Surrogate-model predictions

4H-CSi (P63mc), C-site vanadium neighboring a Na interstitial by ML-HSE06 => binding energy Eb (Fermi level at the valence band maximum, > 0 is attractive) -0.24 eV
rock-salt MgO, complex of substitutional La on the Mg sublattice and a Lu atom occupying a Mg site by ML-predicted HSE06 => binding energy with pair and constituents neutral 0.57 eV